Estimates, from a fitted model

# ML-estimated electron affinity [eV]; ML-estimated band gap [eV]; ML-estimated Debye characteristic temperature [K]; ML-estimated bulk modulus [gigapascals]
SiH₆CBr₃N = 2.39 4.3 180 9.5
Na₃CoBr₅ = 3.35 3.4 170 16.6
Cd0.8In1.932Cu0.168Na0.1Te4 = 4.80 1.0 160 26.6
SnH₅CI₁.₄Br₁.₆N₂ = 3.87 1.9 150 10.3
Sr₂GdPrTe₅ = 3.64 1.3 180 38.2
SnH₂C₂S₂N₂Cl₂ = 3.69 3.2 180 10.8
cubic Na₀.₄₄K₀.₅₆F (Fm3̄m, no. 225) = -0.32 10.5 390 38.2
H7C2SeN4Cl = 2.34 3.9 230 10.9
TiSeH6C2Cl5 (Cmc21) = 4.17 2.4 190 9.6
cubic CsNa₂P (Fm3̄m, no. 225) = 1.35 1.1 190 22.4
Sr9In6Cd3P14 = 3.08 1.4 270 52
Gd₂CdSiP₄ = 3.88 1.5 300 79
C0.96P0.04 = 2.46 2.8 1100 164
RbSnCl₃ (rubidium tin trichloride) = 2.70 3.4 160 16.8
Er6O7Se3Sr = 2.20 3.4 340 113
CsHoHgTe₃ = 2.37 1.7 130 21.2
CsPd = 1.46 1.7 110 18.9
Zn₀.₅Cu₄.₅V₂O₁₀ = 5.06 1.8 410 88
Sr₂BCl₇ = 1.96 6.4 210 23.1
CH₆NPb₀.₀₂Sn₀.₉₈Cl₃ = 3.52 3.0 210 11.8
Sr₃P₂ (strontium phosphide) = 2.21 1.4 260 41.6
Li3MoF7 = 3.86 2.8 430 47.0
HfH₆CBr₃N = 3.14 3.0 180 14.4